orthorhombic Ag5SbS4 (space group Cmc2_1, no. 36)
functional: ML-r2SCAN meta-GGA
average phonon frequency: 135 cm^-1